# ML estimates for known or invented materials

Cd (0001) deposited on fluorite-type CaF$_2$ (110) | ML-r2SCAN+rVV10 with HSE06 band edges | Schottky barrier Φ$_n$ 4.0 eV
YCu$_5$ (10$\bar{1}$0) contact on Ge (100) | ML-r2SCAN+rVV10 with HSE06 band edges (remark: this method failed a lab check) | Schottky barrier Φ$_n$ 0.6 eV
CoGe$_2$ (111) contact on NdAlO$_3$ (11$\bar{2}$0) | ML-r2SCAN+rVV10 with HSE06 band edges (remark: this method failed a lab check; 4f levels left out) | Schottky barrier Φ$_n$ 1.7 eV
V$_2$Si$_4$O$_{11}$($\bar{1}$11) surface [P1] | ML-r2SCAN+U+rVV10 | surface energy per unit area 0.8 J/m^2
Nb$_9$Hf$_3$Ca$_2$SrSb$_3$O$_{36}$ [R3c] | ML-r2SCAN meta-GGA | effective mass of electrons 4 m_0
a-Te-Sb-In-Se (26 at.% Sb, 20 at.% In and 10 at.% Se, balance Te) | ML-r2SCAN+rVV10 (remark: a learned potential made the glass) | energy of formation ΔE$_f$ -0.2 eV atom⁻¹
amorphous Sb45Ga30Zn17Si8 oxide | ML-r2SCAN meta-GGA (remark: a learned potential made the glass) | zero-frequency dielectric constant 13
Fe (100) on a ZnGeN$_2$ (010) substrate | ML-r2SCAN+rVV10 (remark: this method failed a lab check) | work of separation W$_{sep}$ 2.7 J/m^2
C13H11ClF2Nb2O3 [P-1] | ML-r2SCAN+rVV10 | effective mass of electrons 13 m_0
Pt (111) deposited on Ca-terminated orthorhombic perovskite-type CaZrO$_3$ (010) | ML-r2SCAN+rVV10 with HSE06 band edges | Schottky barrier Φ$_n$ 2.7 eV
ScHfIrPd [F-43m] | ML-r2SCAN meta-GGA | bulk elastic modulus 169 GPa
CrPrTeO6 [P-31c] | ML-r2SCAN+U and HSE06 | static k value 13
Ba$_3$As$_2$O$_8$ (01$\bar{1}$2)/trigonal SiO$_2$ (10$\bar{1}$0) heterojunction, fit 3 | ML-r2SCAN+rVV10 with HSE06 band edges | VBM of Ba$_3$As$_2$O$_8$ relative to SiO$_2$ 1.2 eV
InAs/In$_{0.8125}$Al$_{0.1875}$As$_{0.75}$Sb$_{0.25}$ heterostructure on InAs$_{0.5625}$P$_{0.4375}$(110) | ML-HSE06 + SOC (remark: this method failed a lab check) | CBM of In$_{0.8125}$Al$_{0.1875}$As$_{0.75}$Sb$_{0.25}$ relative to InAs 0.3 eV
ordered Hg$_{0.25}$Cd$_{0.75}$Se [Pmn2$_1$], Cu$_{i}$ defect, at the chemical potential limit most favorable to the defect | ML-r2SCAN+rVV10 with HSE06 band edges (remark: further charges may be stable) | ΔH$_f$ (E$_F$ = E$_{VBM}$ + E$_g$/2) 0.5 eV
PaGeO$_4$I [C2/m] | ML-r2SCAN meta-GGA | estimated band gap 1.4 eV
SnNi$_3$Sc$_4$ [P4/mmm] | ML-r2SCAN meta-GGA | estimated band gap 0.0 eV
GaFe$_8$Hf$_3$ [P4/mmm] | ML-r2SCAN meta-GGA | ω$_p$ 3.0 eV
C6H7BrO2 [P-1] | ML-HSE06 hybrid DFT | estimated band gap 4.4 eV
Ga$_2$ZnSc$_2$O$_7$ [Pnnm] | ML-r2SCAN meta-GGA (remark: without LO-TO splitting) | ω$_{max}$(Γ) 764 cm^-1
PtRu$_4$Tc$_5$ [P4/mmm] | ML-r2SCAN meta-GGA | rigidity modulus 176 GPa
CuBiCaS$_3$(10$\bar{1}$) surface [P2$_1$/m], from the bulk band edges | ML-r2SCAN meta-GGA | IP 3.7 eV
MgZn [Pm-3m], (210) surface | ML-DFT (PBEsol) | surface energy per unit area 0.9 J/m^2
Ta$_2$BaO$_6$ [P$\bar{3}$1m] | ML-r2SCAN meta-GGA | directionally averaged lattice thermal conductivity κ$_l$ at room temperature for a monoisotopic composition (Peierls–Boltzmann equation, r2SCAN) 3 W m-1 K-1